Calculated results with some random noise added

compound  symmetry  system  functional  remark  result
4H-SiC  -  vacant C site beside Sc substituting for Si  approximate HSE06  -  binding energy of the pair in charge state 0 2.38 eV
Hf0.5Zr0.5O2 in hafnia's polar orthorhombic form, with Hf and Zr in alternate (001) planes  -  complex of fluorine on the oxygen site and strontium at a hafnium site  approximate HSE06  -  binding energy (positive if they attract) (between neutral defects) 4.67 eV
monoclinic HfO2  -  nearest-neighbor pair of interstitial hydrogen and substitutional sulfur on the oxygen sublattice  approximate HSE06  a level of S_O–H_i may be missing  binding energy (Fermi level at mid-gap) 0.1 eV
β-Ga2O3  -  substitutional Al on the Ga site with an extra Ga atom between lattice sites as its nearest neighbour  approximate HSE06  -  binding energy (positive if they attract) (Al_Ga(0) + Ga_i(+3) → Al_Ga–Ga_i(+3)) 0.32 eV
α-Al2O3  -  Mg in place of one Al atom paired with interstitial Cu  approximate HSE06  Mg_Al–Cu_i can rearrange into a lower defect  stabilization energy of the pair in Mg_Al(-1) + Cu_i(+2) → Mg_Al–Cu_i(+1) 0.86 eV
monoclinic ZrO2  P21/c  first-neighbour pair formed by a single Sr atom replacing Zr and Nb substituting for Zr  approximate HSE06  -  Fermi-level-dependent binding energy at the conduction band's bottom -0.31 eV
wurtzite GaN  -  Cd on Ga's site next to Cd on Ga's site  approximate HSE06  -  energy released by the reaction Cd_Ga(-1) + Cd_Ga(-1) → Cd_Ga–Cd_Ga(-2) -0.3 eV
wurtzite AlN  P63mc  Zn on Al's site next to interstitial H  approximate HSE06  -  pair binding energy for a Fermi level at the valence band's top 0.53 eV